Machine-learning estimates, not calculations

{"formula": "YI3(0001)/LiBr(100)", "xc": "surrogate r2SCAN+rVV10", "interface separation energy [J m⁻²]": 0.18}
{"formula": "Pt2Ge3(100)/MnPd(110)", "xc": "surrogate r2SCAN+rVV10", "interface separation energy [J m⁻²]": 2.71}
{"formula": "Tl(0001) on HfSi2(111) (C49 structure)", "xc": "surrogate r2SCAN+rVV10", "remark": "this method has passed no lab check, and failed one on pairs that react", "work of interfacial separation per unit area [J m⁻²]": 1.24}
{"formula": "Ir3Si(101)/Ni(100)", "xc": "surrogate r2SCAN+rVV10", "interface separation energy [J m⁻²]": 4.61}
{"formula": "AlAs(110)/ZnSiAs2(101)", "xc": "surrogate r2SCAN+rVV10", "interface separation energy [J m⁻²]": 0.9}
{"formula": "LuIr2(100)/TiSe(10-10)", "xc": "surrogate r2SCAN+rVV10", "interface separation energy [J m⁻²]": 2.81}
{"formula": "TaC(100)/Rb2PtS2(011)", "xc": "surrogate r2SCAN+rVV10", "remark": "this method failed a lab check: work of separation", "interface separation energy [J m⁻²]": 0.51}
{"formula": "HfH2(112)/Mo3Ge(100)", "xc": "surrogate r2SCAN+rVV10", "interface separation energy [J m⁻²]": 4.06}
{"formula": "YAg(100)/Ba2OTe(001)", "xc": "surrogate r2SCAN+rVV10", "remark": "this method failed a lab check: work of separation", "interface separation energy [J m⁻²]": 0.64}
{"formula": "Zr5Te6(10-11)/TlInTe2(110)", "xc": "surrogate r2SCAN+rVV10", "remark": "this method failed a lab check: work of separation", "interface separation energy [J m⁻²]": 0.81}
{"formula": "P-3m1 CaI2(0001) on R-3c LaAlO3(01-12)", "xc": "surrogate r2SCAN+rVV10", "interface separation energy [J m⁻²]": 0.29}
{"formula": "Ti3InN(100)/NdCd(100)", "xc": "surrogate r2SCAN+rVV10", "interface separation energy [J m⁻²]": 2.42}
{"formula": "LaMg(110)/Ba2MgWO6(111)", "xc": "surrogate r2SCAN+rVV10", "remark": "this method failed a lab check: work of separation", "interface separation energy [J m⁻²]": 1.68}
{"formula": "I4/mcm Mo5Si3(101) on C2/m MgV2O6(001)", "xc": "surrogate r2SCAN+rVV10", "remark": "this method failed a lab check: work of separation", "interface separation energy [J m⁻²]": 2.34}
{"formula": "Cmce Ga(100) on Fm-3m MnS(100)", "xc": "surrogate r2SCAN+rVV10", "remark": "this method failed a lab check: work of separation", "interface separation energy [J m⁻²]": 0.67}
{"formula": "Fe3C(010)/GeF2(101)", "xc": "surrogate r2SCAN+rVV10", "remark": "this method failed a lab check: work of separation", "interface separation energy [J m⁻²]": 1.8}
{"formula": "LaPd3(100)/Hf2Si(001)", "xc": "surrogate r2SCAN+rVV10", "interface separation energy [J m⁻²]": 4.8}
{"formula": "AgMg(110) on B-ended TiB2(0001) (aluminium diboride structure)", "xc": "surrogate r2SCAN+rVV10", "remark": "this method has passed no lab check, and failed one on pairs that react", "work of interfacial separation per unit area [J m⁻²]": 3.14}
{"formula": "MgF2(100)/SnO2(100)", "xc": "surrogate r2SCAN+rVV10", "interface separation energy [J m⁻²]": 0.75}
{"formula": "CuSe2(010)/WN(10-12)", "xc": "surrogate r2SCAN+rVV10", "interface separation energy [J m⁻²]": 3.4}
{"formula": "YSe(100)/ThRh3(111)", "xc": "surrogate r2SCAN+rVV10", "interface separation energy [J m⁻²]": 2.25}
{"formula": "YH2(110)/HfSiO4(101)", "xc": "surrogate r2SCAN+rVV10", "remark": "this method failed a lab check: work of separation", "interface separation energy [J m⁻²]": 2.14}
{"formula": "Ti6O(0001)/Ga(001)", "xc": "surrogate r2SCAN+rVV10", "interface separation energy [J m⁻²]": 3.44}
{"formula": "In(101) on ReO3(110) (rhenium trioxide structure)", "xc": "surrogate r2SCAN+rVV10", "remark": "this method has passed no lab check, and failed one on pairs that react", "work of interfacial separation per unit area [J m⁻²]": 0.83}
{"formula": "Hf5Al3N(0001)/Re(10-10)", "xc": "surrogate r2SCAN+rVV10", "interface separation energy [J m⁻²]": 4.64}
{"formula": "TiAl(101)/SiO2(0001) (quartz structure) stack", "xc": "surrogate r2SCAN+rVV10", "remark": "this method failed a lab check: a work of adhesion's change between two substrates", "work of interfacial separation per unit area [J m⁻²]": 0.29}
{"formula": "Bi2S3(100)/ScF3(110)", "xc": "surrogate r2SCAN+rVV10", "interface separation energy [J m⁻²]": 0.52}
{"formula": "Bi(0001) on IrO2(100) (rutile structure)", "xc": "surrogate r2SCAN+rVV10", "remark": "this method has passed no lab check, and failed one on pairs that react", "work of interfacial separation per unit area [J m⁻²]": 1.3}
{"formula": "Tm2O2S(0001)/BPO4(100)", "xc": "surrogate r2SCAN+rVV10", "interface separation energy [J m⁻²]": 0.72}
{"formula": "HgF2(111)/HoN(100)", "xc": "surrogate r2SCAN+rVV10", "interface separation energy [J m⁻²]": 2.02}
{"formula": "WC(10-10)/In(110)", "xc": "surrogate r2SCAN+rVV10", "interface separation energy [J m⁻²]": 2.14}
{"formula": "Co2B(101)/W5Si3(100)", "xc": "surrogate r2SCAN+rVV10", "interface separation energy [J m⁻²]": 3.14}